# Machine-learning estimates for materials that may not exist

| Formula | Theory | Remark | Young's modulus [GPa] |
|---|---|---|---|
| As₂₅Ge₆Se₆₉ glass | ML-r2SCAN+rVV10 | a learned potential made the glass | 14 |
| amorphous As22Sb12Te22Se44 | ML-r2SCAN+rVV10 | a learned potential made the glass | 17 |
| 73.4HfO₂-18.4Y₂O₃-8.2Al₂O₃ glass (mol%) | ML-r2SCAN+rVV10 | a learned potential made the glass | 138 |
| amorphous Ge20Si24Se33Te23 | ML-r2SCAN+rVV10 | a learned potential made the glass | 22 |
| amorphous Si57H21N9O13 at 2.513 g/cm³ | ML-r2SCAN+rVV10 | a learned potential made the glass | 118 |
| 77Ta₂O₅-12.4BaO-10.6TiO₂ glass (mol%) | ML-r2SCAN+rVV10 | a learned potential made the glass | 87 |
| 74.9SiO₂-11.7Na₂O-7.8WO₃-5.6ZrO₂ glass (mol%) | ML-r2SCAN+rVV10 | a learned potential made the glass | 54 |
| amorphous Si31Al41B23N5 at 2.071 g/cm³ | ML-r2SCAN+rVV10 | a learned potential made the glass | 106 |
| 43.5Al₂O₃-47.3TiO₂-9.2Y₂O₃ glass (mol%) | ML-r2SCAN+rVV10 | a learned potential made the glass | 139 |
| 33.6Ta₂O₅-22.7Al₂O₃-43.8GeO₂ glass (mol%) | ML-r2SCAN+rVV10 | a learned potential made the glass | 86 |
| amorphous Ge38As18S24Te20 | ML-r2SCAN+rVV10 | a learned potential made the glass | 30 |
| Co₅₁Ga₈Zr₂₂Hf₁₉ glass | ML-r2SCAN meta-GGA | a learned potential made the glass; the modulus is about 15% above a fully relaxed glass's | 109 |
| 50.7SiO₂-26.1B₂O₃-17.9P₂O₅-5.2Bi₂O₃ glass (mol%) | ML-r2SCAN+rVV10 | a learned potential made the glass | 47 |
| Co₆₃Si₂₆P₁₁ glass | ML-r2SCAN meta-GGA | a learned potential made the glass; the modulus is about 15% above a fully relaxed glass's | 187 |
| B₂₈Te₅₇Se₁₅ glass | ML-r2SCAN+rVV10 | a learned potential made the glass | 21 |
| 44.9La₂O₃-42.1Ta₂O₅-13.1HfO₂ glass (mol%) | ML-r2SCAN+rVV10 | a learned potential made the glass | 88 |